{"formula": "Os (0001) bonded to MoB (112)", "xc": "ML-r2SCAN+rVV10", "interfacial distance [Å]": 1.7}
{"formula": "Ir(111) on VB(111) (CrB structure)", "xc": "ML-r2SCAN+rVV10", "interfacial distance [Å]": 1.7}
{"formula": "Re (0001) bonded to TeO₂ (100)", "xc": "ML-r2SCAN+rVV10", "interfacial distance [Å]": 1.6}
{"formula": "La (001) bonded to Y₂SiO₅ (001)", "xc": "ML-r2SCAN+rVV10", "interfacial distance [Å]": 2.1}
{"formula": "Zr (0001) bonded to LiCl (001)", "xc": "ML-r2SCAN+rVV10", "interfacial distance [Å]": 2.6}
{"formula": "Rh(111) on Al2O3(100) (β-gallia structure)", "xc": "ML-r2SCAN+rVV10", "interfacial distance [Å]": 2.5}
{"formula": "Y (0001) bonded to Si₂N₂O (110)", "xc": "ML-r2SCAN+rVV10", "interfacial distance [Å]": 1.9}
{"formula": "W (110) bonded to C-terminated MoC (0001)", "xc": "ML-r2SCAN+rVV10", "interfacial distance [Å]": 1.4}